# Properties predicted by machine learning for real and hypothetical materials

When K2Mg6Ga12Ir15Pt5 [P1] is calculated with ML-r²SCAN, the ε2 at 0.5 eV excluding the intraband (Drude) term is 57.
When Y6Rh2Au [Immm] is calculated with ML-r²SCAN, the ε2 at 5 eV excluding the intraband (Drude) term is 6.07.
We ran ML-r²SCAN on Sr2Ag2TeSeF2 [R-3m] and found that its stiffness matrix element C13 is 38 GPa.
We ran ML-r2SCAN+rVV10 on MgIn2Se4 [Cccm] (at 300 K) and found that its phonon thermal diffusivity Dph is 1.89 mm²/s.